Values estimated by a neural network for materials that may not exist (not first-principles results)

Pd(001) on Si-ended V3Si(111) (A15 structure) / ML-r2SCAN+rVV10 / equilibrium interface separation d<sub>eq</sub> 1.29 Å
Nb (110) coating on CrB-structured TaB (111) / ML-r2SCAN+rVV10 / equilibrium interface separation d<sub>eq</sub> 1.86 Å
Ta (110) coating on delafossite-structured CuAlO<sub>2</sub> (01−12) / ML-r2SCAN+rVV10 / equilibrium interface separation d<sub>eq</sub> 1.80 Å
Cu<sub>3</sub>Au (111) coating on wurtzite-structured AlN (11−20) / ML-r2SCAN+rVV10 / equilibrium interface separation d<sub>eq</sub> 2.08 Å
Pd (001) coating on MnP-structured PtSi (111) / ML-r2SCAN+rVV10 / equilibrium interface separation d<sub>eq</sub> 1.48 Å
TiN (001) coating on cubic perovskite-structured SrMoO<sub>3</sub> (110) / ML-r2SCAN+rVV10 / equilibrium interface separation d<sub>eq</sub> 1.98 Å
Ni (001) coating on rock salt-structured NaCl (001) / ML-r2SCAN+rVV10 / equilibrium interface separation d<sub>eq</sub> 2.54 Å
Ni (111) coating on fluorite-structured SrF<sub>2</sub> (110) / ML-r2SCAN+rVV10 / equilibrium interface separation d<sub>eq</sub> 2.35 Å
Ir (001) coating on ζ-Fe2N-structured Mo<sub>2</sub>C (101) / ML-r2SCAN+rVV10 / equilibrium interface separation d<sub>eq</sub> 1.75 Å
Ag (001) coating on Mo-terminated tungsten carbide-structured MoC (0001) / ML-r2SCAN+rVV10 / equilibrium interface separation d<sub>eq</sub> 2.36 Å
AgMg (110) coating on Sr-terminated orthorhombic perovskite-structured SrHfO<sub>3</sub> (010) / ML-r2SCAN+rVV10 / equilibrium interface separation d<sub>eq</sub> 2.65 Å
W(110) on B-ended Ta2B(001) (CuAl2 structure) / ML-r2SCAN+rVV10 / equilibrium interface separation d<sub>eq</sub> 1.53 Å